Surrogate-model predictions

Q: What does ML-predicted r²SCAN+rVV10 give for a cubic Pd3Sn(110)/cubic CaSe(100) stack (remark: this method failed a lab check: work of separation)?
A: The work of separation per unit area is 1.37 J m-2.

Task: estimate the ML-predicted r²SCAN+rVV10 result for P6/mmm ThNi2(0001) on Fm-3m Fe3Al(111).
Answer: work of separation per unit area 5.01 J m-2

Task: estimate the ML-predicted r²SCAN+rVV10 result for Pm-3n Mo3Ga(100) on Pnma NiSi(011).
Answer: work of separation per unit area 4.09 J m-2

Task: estimate the ML-predicted r²SCAN+rVV10 result for a cubic ZrRu(100)/rhombohedral CuRhO2(10-14) stack (remark: this method failed a lab check: work of separation).
Answer: work of separation per unit area 4.47 J m-2

Q: What does ML-predicted r²SCAN+rVV10 give for a CsCl-type TmTl(110)/tetragonal CuInSe2(101) stack (remark: this method failed a lab check: work of separation)?
A: The work of separation per unit area is 1.66 J m-2.

Task: estimate the ML-predicted r²SCAN+rVV10 result for R-3m Sb2Te3(0001) on F-43m ZnS(110).
Answer: work of separation per unit area 0.27 J m-2

Task: estimate the ML-predicted r²SCAN+rVV10 result for a MAX-phase Ti2GaN(0001)/marcasite-type CuSe2(010) stack.
Answer: work of separation per unit area 3.8 J m-2

Task: estimate the ML-predicted r²SCAN+rVV10 result for a hexagonal NdGa2(0001)/β-Zr2N2S(0001) stack (remark: this method failed a lab check: work of separation).
Answer: work of separation per unit area 2.08 J m-2

Task: estimate the ML-predicted r²SCAN+rVV10 result for Cmcm HfSi2(010) on P4/nmm NdSF(001) (remark: this method failed a lab check: work of separation).
Answer: work of separation per unit area 1.75 J m-2

Task: estimate the ML-predicted r²SCAN+rVV10 result for a C15 YRh2(100)/cubic Ba3SnO(100) stack.
Answer: work of separation per unit area 2.48 J m-2

Task: estimate the ML-predicted r²SCAN+rVV10 result for a rhombohedral LaCuO3(01-12)/tetragonal Pt3Ge(112) stack.
Answer: work of separation per unit area 2.79 J m-2

Q: What does ML-predicted r²SCAN+rVV10 give for a L21 Co2MnGe(110)/orthorhombic InS(010) stack (remark: this method failed a lab check: work of separation)?
A: The work of separation per unit area is 1.79 J m-2.

Task: estimate the ML-predicted r²SCAN+rVV10 result for a L12 NbRh3(110)/orthorhombic YSi(111) stack.
Answer: work of separation per unit area 3.93 J m-2

Task: estimate the ML-predicted r²SCAN+rVV10 result for a hexagonal MgB2(0001)/tetragonal Th2N2Te(103) stack (remark: this method failed a lab check: work of separation).
Answer: work of separation per unit area 2.37 J m-2

Q: What does ML-predicted r²SCAN+rVV10 give for P63/mmc AlTi4N3(0001) on R-3 NiTiO3(0001) (remark: this method failed a lab check: work of separation)?
A: The work of separation per unit area is 4.23 J m-2.

Task: estimate the ML-predicted r²SCAN+rVV10 result for R-3m LiPb(10-11) on I41md NbP(001).
Answer: work of separation per unit area 2.38 J m-2